Machine-learning estimates, not calculations

formula	symmetry	system	theory	remark	result
bixbyite yttrium oxide	-	zinc–zirconium complex ($\mathrm{Zn_{Y}}$–$\mathrm{Zr_{Y}}$)	ML-estimated hybrid DFT (HSE06)	shallow levels aren't counted	donor level (+/0) below E$_c$ 4.79 eV
β-Ga2O3	C2/m	Al on Ga's site next to interstitial Cu	ML-predicted hybrid DFT (HSE06)	shallow levels aren't counted	transition level (+/-) below E$_c$ 0.06 eV
zinc-blende indium phosphide	F-43m, cubic	germanium–hydrogen complex ($\mathrm{Ge_{In}}$–$\mathrm{H_{i}}$)	ML-estimated hybrid DFT (HSE06)	shallow levels aren't counted	transition level (2+/0) below E$_c$ 0.6 eV
wurtzite aluminum nitride	-	beryllium–scandium complex ($\mathrm{Be_{Al}}$–$\mathrm{Sc_{Al}}$)	ML-predicted hybrid DFT (HSE06)	shallow levels aren't counted	acceptor level (0/-) below E$_c$ 4.56 eV
monoclinic hafnium oxide	P2$_1$/c, monoclinic	copper–oxygen complex ($\mathrm{Cu_{Hf}}$–$\mathrm{O_{i}}$)	ML-predicted hybrid DFT (HSE06)	shallow levels aren't counted	acceptor level (0/-) below E$_c$ 4.31 eV
cubic Sc2O3	Ia-3	Mg on Sc's site next to Ti on Sc's site	ML-hybrid DFT (HSE06)	shallow levels aren't counted	acceptor level (0/-) below E$_c$ 1.41 eV
ZrSiO4	I41/amd	Br on O's site next to Sr on Zr's site	ML-predicted hybrid DFT (HSE06)	shallow levels aren't counted	transition level (-/3-) below E$_c$ 0.42 eV
4H-silicon carbide	-	potassium–ruthenium complex ($\mathrm{K_{C}}$–$\mathrm{Ru_{Si}}$)	ML-predicted hybrid DFT (HSE06)	shallow levels aren't counted	acceptor level (0/-) below E$_c$ 1.5 eV
alpha-gallium nitride	-	molybdenum–tin complex ($\mathrm{Mo_{Ga}}$–$\mathrm{Sn_{Ga}}$)	ML-predicted hybrid DFT (HSE06)	shallow levels aren't counted	double donor level (2+/+) below E$_c$ 1.1 eV
diamond cubic silicon	-	copper–silicon complex ($\mathrm{Cu_{i}}$–$\mathrm{Si_{i}}$)	surrogate hybrid DFT (HSE06)	shallow levels aren't counted	double donor level (2+/+) below E$_c$ 1.02 eV
alpha-alumina	-	iron–magnesium complex ($\mathrm{Fe_{Al}}$–$\mathrm{Mg_{Al}}$)	ML-hybrid DFT (HSE06)	shallow levels aren't counted	double donor level (2+/+) below E$_c$ 7.95 eV